Neural-network predictions for real and hypothetical materials (not simulated directly).

When Ca3B4 in I4/mmm is calculated with ML-DFT (r2SCAN), the highest plasma frequency is 4.10 eV. We ran ML-r2SCAN+U shifted to the HSE06 gap on Rb3Cr(PO4)2 in P1 and found that its Abbe number is 52.5. When TaMnCr4SiNi3Rh2 in F-43m is calculated with ML-DFT (r2SCAN), the states at the Fermi level is 0.612 per eV per atom. When MoMnCo14 in P4/mmm is calculated with ML-DFT (r2SCAN), the predicted band gap with spin-orbit coupling is 0.00 eV.